formula; symmetry; system; functional; remark; result
Bi2B8O15; P21; -; ML-HSE06; -; predicted band gap 5.78 eV
Ti3Mo deposited on a-HfO2; -; -; ML-r2SCAN; a learned potential made the glass; unrelaxed work of separation 3.81 J/m²
ordered Ac2Se1.5S1.5; Pm; -; ML-DD-RSH-CAM with spin-orbit coupling; -; predicted band gap 2.54 eV
Cu2ZnGe2(001); I41/amd; -; ML-r2SCAN; -; work function 4.54 eV
KNa2BeTlF8; R3; -; ML-r2SCAN; -; electronic permittivity 2.10
Ce4PuO10; I4/mmm; -; ML-r2SCAN; -; static dielectric constant 28.6
RbPd5Bi3; Cm; -; ML-r2SCAN; -; resistivity at 300 K 53 μΩ cm
Cs3MnH5; I4/mcm; -; ML-r2SCAN; without LO-TO splitting; highest zone-center phonon 1369 cm-1
LaSeCuAl5; Imm2; -; ML-r2SCAN; -; formation energy -0.49 eV/atom
Cu2ZnB2O6; P-1; -; ML-r2SCAN; -; static dielectric constant 8.0
Y4Si7; Pmm2; (011) surface; ML-RPBE; -; adsorption energy of CO by RPBE -0.72 eV
ordered MnIn0.5Ga0.5; P4/mmm; -; ML-r2SCAN; -; bulk modulus 81 GPa
palladium containing dissolved carbon at 600 kelvin; -; -; ML-r2SCAN; -; free energy of segregation to grain boundaries -0.25 eV
Ag2NiV2Te6; P4/mmm; -; ML-r²SCAN+rVV10; -; predicted band gap 0.00 eV
amorphous SiO2/HfO2 with an oxide layer of 75% Ti and 25% V; -; -; ML-r2SCAN; "a learned potential made the glass; this method failed a lab check; the HfO2 is largely crystalline"; threshold shift -0.172 V
Ag7Au3; C2/m; (310) surface; ML-r2SCAN; -; work function 4.55 eV
lanthanum antimonide (LaSb); P4/mmm; (102) slab; ML-r²SCAN+rVV10; -; work function 3.36 eV
hafnium lutetium oxynitride glass (Lu/(Hf+Lu) = 0.17, N/(N+O) = 0.45); -; -; ML-r²SCAN+rVV10; a learned potential made the glass; density 10.00 g/cm³
Ba4Sr8Si3P6Br6; P21/c; (30-2) surface, from the bulk band edges; ML-HSE06; -; ionization potential 3.06 eV
tellurium oxynitride glass (N/(N+O) = 0.1); -; -; ML-HSE06; a learned potential made the glass; predicted gap with tail states 3.01 eV
Sr12Y24Sn9Bi12Sb16; C2/m; -; ML-r²SCAN+rVV10; -; formation energy -1.12 eV/atom
TiO2(112) (I41/amd) grown on CuGaSe2(101); -; -; ML-r²SCAN+rVV10 with HSE06 band edges; -; valence offset (film less substrate) -2.95 eV
FrBi2F7; Cmmm; -; ML-r2SCAN; -; hole mass 0.80 m_e
Zn3RuCu; C2/m; -; ML-r2SCAN; -; plasma frequency 4.18 eV
InGaAs (37.5% In)/AlAs heterostructure, pseudomorphic on InP(110); -; -; ML-HSE06 + SOC; this method failed a lab check; hole barrier from the first layer into the second 0.45 eV
CsK2In2GaSe6; P2/m; -; ML-r²SCAN+rVV10; -; electron effective mass 0.33 m_e
Cd2MgO3; Imm2; (101) surface; ML-r2SCAN; -; ionization potential 5.69 eV
BiGaO3/K0.5Ag0.5TaO3 heterostructure, pseudomorphic on Sr0.5Pb0.5Ti0.75Ge0.25O3(001); -; -; an ML model of a dielectric-dependent hybrid + SOC; this method failed a lab check; electron barrier from the first layer into the second -0.26 eV
lanthanum magnesium zirconium hafnium oxynitride glass (Mg/(La+Mg+Zr+Hf) = 0.28, Zr/(La+Mg+Zr+Hf) = 0.24, Hf/(La+Mg+Zr+Hf) = 0.12, N/(N+O) = 0.12); -; -; ML-r²SCAN with HSE06's shift; "a learned potential made the glass; this method failed a lab check"; predicted Tauc gap 3.96 eV
Si0.4375Ge0.5625/In0.3125Al0.3125Ga0.375P0.875Sb0.125 on GaAs(001); -; -; ML-HSE06 + SOC; this method failed a lab check; hole barrier from the first layer into the second 0.50 eV
non-crystalline Ga0.29Y0.21Co0.17B0.33; -; -; ML-r2SCAN; a learned potential made the glass; density 5.95 g/cm³
lithium calcium borate (LiCaBO3); C2/c; -; ML-r2SCAN; -; electronic permittivity by r2SCAN 2.88